Machine-learning estimates, not calculations

{"compound": "HfTe3(001) grown on Zr3AlN(001)", "method": "ML-estimated r2SCAN+rVV10", "work of separation [J/m²]": 2}
{"compound": "HfSi2(010) grown on ZrSi2(001)", "method": "ML-estimated r2SCAN+rVV10", "work of separation [J/m²]": 2.9}
{"compound": "Ni3Sn4(20-1) grown on GaAs(111)B", "method": "ML-estimated r2SCAN+rVV10", "remark": "this method failed a lab check: work of separation", "work of separation [J/m²]": 1.6}
{"compound": "P63/mcm Ti5Si3(0001) on Fd-3m LiZn(111)", "method": "ML-estimated r2SCAN+rVV10", "work of separation [J/m²]": 2.6}
{"compound": "FeB(110) grown on Li(110)", "method": "ML-estimated r2SCAN+rVV10", "work of separation [J/m²]": 2}
{"compound": "B-terminated MgB2(10−14) (aluminium diboride structure)–Pd(001) interface", "method": "ML-estimated r2SCAN+rVV10", "remark": "this method has passed no lab check, and failed one on pairs that react", "work of separation [J/m²]": 4}
{"compound": "I4/mmm Mn2Au(001) on P4/mmm CuAu(001)", "method": "ML-estimated r2SCAN+rVV10", "work of separation [J/m²]": 3}
{"compound": "Pb(100) grown on Sb(01-15)", "method": "ML-estimated r2SCAN+rVV10", "work of separation [J/m²]": 0.6}
{"compound": "V2C(110) grown on SiO2(100) (I-42d)", "method": "ML-estimated r2SCAN+rVV10", "remark": "this method failed a lab check: work of separation", "work of separation [J/m²]": 3.3}
{"compound": "P-3m1 CaMg2As2(0001) on P63/m Si3N4(0001)", "method": "ML-estimated r2SCAN+rVV10", "work of separation [J/m²]": 2.4}
{"compound": "HfW2(100) grown on NiMnSb(110)", "method": "ML-estimated r2SCAN+rVV10", "work of separation [J/m²]": 3.7}
{"compound": "Cu3Al(001) grown on SrCaSn(001)", "method": "ML-estimated r2SCAN+rVV10", "remark": "this method failed a lab check: work of separation", "work of separation [J/m²]": 1.7}